Machine-learning estimates, not calculations

AuCu3-type TmIn3(110) grown on hexagonal Mg(0001) was studied in ML-r²SCAN+rVV10, where its ideal work of separation equals 1.39 J m-2.

rhombohedral Y2C(0001) grown on trigonal Ta2C(10-10) was studied in ML-r²SCAN+rVV10, where its ideal work of separation equals 3.99 J m-2.

fcc Ac(100) grown on monoclinic HfZrO4(001) [ferroelectric hafnia (100)] was studied in ML-r²SCAN+rVV10 (remark: this method failed a lab check: work of separation), where its ideal work of separation equals 1.66 J m-2.

cubic HfRu(110) grown on orthorhombic AuSn4(001) was studied in ML-r²SCAN+rVV10, where its ideal work of separation equals 2.52 J m-2.

tetragonal FePt(101) grown on kagome CoSn(0001) was studied in ML-r²SCAN+rVV10, where its ideal work of separation equals 4.25 J m-2.

Within ML-r²SCAN+rVV10, Pm-3m Sc3InN(100) on Pm-3m MgPd(110) is found to have an ideal work of separation of 2.51 J m-2.

La(111) on top of N-terminated tungsten carbide-type TaN(0001) was studied in ML-r²SCAN+rVV10 (remark: this method has passed no lab check, and failed one on pairs that react), where its ideal work of separation equals 5.23 J m-2.

cubic GaSb(110) grown on hexagonal K3Bi(10-10) was studied in ML-r²SCAN+rVV10, where its ideal work of separation equals 0.39 J m-2.

hexagonal K3P(10-10) grown on orthorhombic Ag2SO4(001) was studied in ML-r²SCAN+rVV10, where its ideal work of separation equals 0.87 J m-2.

La(111) on WO2(111) (tugarinovite structure) was studied in ML-r²SCAN+rVV10 (remark: this method has passed no lab check, and failed one on pairs that react), where its ideal work of separation equals 2.19 J m-2.

Within ML-r²SCAN+rVV10, hexagonal C(0001) grown on cubic YB6(110) is found to have an ideal work of separation of 0.59 J m-2.

cubic AlP(100) grown on hexagonal CuAlO2(10-10) was studied in ML-r²SCAN+rVV10, where its ideal work of separation equals 1.18 J m-2.

Within ML-r²SCAN+rVV10, fcc Cu(111) grown on rhombohedral NaInSe2(11-20) (remark: this method failed a lab check: work of separation) is found to have an ideal work of separation of 1.32 J m-2.

Within ML-r²SCAN+rVV10, rock-salt TbN(100) grown on cubic InP(110) is found to have an ideal work of separation of 0.83 J m-2.

Within ML-r²SCAN+rVV10, tetragonal AlInP2(100) [zincblende (110)] grown on tetragonal Ba2CaWO6(101) is found to have an ideal work of separation of 1.15 J m-2.

Within ML-r²SCAN+rVV10, B2 TbMg(100) grown on hexagonal Zr5Ge3(10-10) is found to have an ideal work of separation of 2.7 J m-2.